Machine-learning estimates, not calculations

At the ML-estimated r2SCAN+rVV10 level, monoclinic Zn2V2O7(110) covered by cubic AlSb(110) shows a work of separation of 1.01 J/m².

According to ML-estimated r2SCAN+rVV10, orthorhombic NiB(110) covered by cubic Ag(100) has a work of separation of 2.5 J/m².

According to ML-estimated r2SCAN+rVV10, rhombohedral Sr2NBr(10-14) covered by tetragonal Mo2N(100) (remark: this method failed a lab check: work of separation) has a work of separation of 1.26 J/m².

At the ML-estimated r2SCAN+rVV10 level, I4/m Nb4N5(001) on Pm-3m TmAu(100) shows a work of separation of 3.23 J/m².

At the ML-estimated r2SCAN+rVV10 level, cubic Pd(100) covered by trigonal HfTe2(0001) shows a work of separation of 1.53 J/m².

At the ML-estimated r2SCAN+rVV10 level, cubic CsBr(110) covered by orthorhombic CaTiO3(001) shows a work of separation of 0.41 J/m².

At the ML-estimated r2SCAN+rVV10 level, tetragonal LiOH(001) covered by rhombohedral CsICl2(10-11) shows a work of separation of 0.2 J/m².

At the ML-estimated r2SCAN+rVV10 level, orthorhombic CaBr2(010) covered by rhombohedral NaTlO2(10-14) shows a work of separation of 0.35 J/m².